# Machine-learning estimates for materials that may not exist

Crystal  Symmetry  Case  Theory  Formation energy of a pair of neighbouring anti-site defects [eV]
InY4TlTe8  R-3m, #166  pair of Tl_In and In_Tl antisite defects, charge: 0  ML-r2SCAN  0.50